ML estimates (not first-principles results)

With ML-DFT (r2SCAN), we obtain for the (041) surface of PrNb7NiGe6 [Cmmm] an electron work function of 3.9 eV. With ML-DFT (r2SCAN), we obtain for the (010) surface of IrBi2 [P21/c] an electron work function of 4.4 eV. Calculations on the (0001) facet of SrTi<sub>2</sub>TaC<sub>2</sub>N<sub>2</sub> [R-3m] with ML-DFT (r2SCAN) yield an electron work function of 3.1 eV. Calculations on the (21-30) facet of Ti<sub>2</sub>Te [P6/mmm] with ML-DFT (r2SCAN) yield an electron work function of 3.8 eV.